ML estimates for known or invented materials

1. Ho₃Pr₉Ce₄O₂₄ (space group C2/c, no. 15): ML-r2SCAN+U energy difference from the first conduction band to the next with the same spin 0.1 eV
2. U₂Zr₆NdSe₁₈ (space group P3̄1m, no. 162): ML-r2SCAN+rVV10 energy difference from the first conduction band to the next with the same spin 0.0 eV
3. CoCd₂Cs₃F₉ (space group P3̄m1, no. 164): ML-r2SCAN+U energy difference from the first conduction band to the next with the same spin 1.0 eV
4. CuBa₃TeO₇ (space group I4mm, no. 107): ML-r2SCAN+U energy difference from the first conduction band to the next with the same spin 1.8 eV
5. BiMoTlS₆ (space group C2, no. 5): ML-r2SCAN meta-GGA energy difference from the first conduction band to the next with the same spin 0.2 eV
6. RuLu₉YbO₁₂F₁₀ (space group P2₁, no. 4): ML-r2SCAN meta-GGA energy difference from the first conduction band to the next with the same spin 0.2 eV
7. IrCsOCl₄ (space group C2/m, no. 12): ML-r2SCAN+rVV10 energy difference from the first conduction band to the next with the same spin 0.0 eV
8. HfCoCa₂O₆ (space group P2₁/c, no. 14): ML-r2SCAN+U energy difference from the first conduction band to the next with the same spin 0.0 eV
9. Cu2MnO5 (space group C2/m): ML-r2SCAN+U energy difference from the first conduction band to the next with the same spin 0.1 eV
10. Fe₄O₉V₂ (space group P2₁/c, no. 14): ML-r2SCAN+U energy difference from the first conduction band to the next with the same spin 0.0 eV
11. AlCu₂SmSr₂O₇ (space group Ima2, no. 46): ML-r2SCAN meta-GGA energy difference from the first conduction band to the next with the same spin 0.0 eV
12. NaCeC₂O₆ (space group Pmc2₁, no. 26): ML-r2SCAN+U energy difference from the first conduction band to the next with the same spin 0.0 eV